{"formula": "Mg2V2O7", "sg": "Fdd2", "xc": "ML-PBEsol+U", "largest shear d [pC/N]": 20.3}
{"formula": "BaCsN", "sg": "P-6m2", "xc": "ML-r2SCAN+rVV10 and r2SCAN", "largest shear d [pC/N]": 27.9}
{"formula": "ZnGa2Te2S2", "sg": "C2", "xc": "ML-r2SCAN+rVV10 and r2SCAN", "largest shear d [pC/N]": 4.2}
{"formula": "As2MnSr2", "sg": "Cmc2_1", "xc": "ML-r2SCAN and PBEsol+U", "largest shear d [pC/N]": 17.6}
{"formula": "Ga3IO12Rb4Zr3", "sg": "P-43n", "xc": "ML-r2SCAN", "largest shear d [pC/N]": 3.6}
{"formula": "Al4Se7Te", "sg": "Pmn2_1", "xc": "ML-r2SCAN", "largest shear d [pC/N]": 12.1}
{"formula": "Ba3GaO7Sb", "sg": "I4mm", "xc": "ML-r2SCAN+U and HSE06", "largest shear d [pC/N]": 9.4}
{"formula": "F6MnSnZn", "sg": "P3", "xc": "ML-r2SCAN", "largest shear d [pC/N]": 53}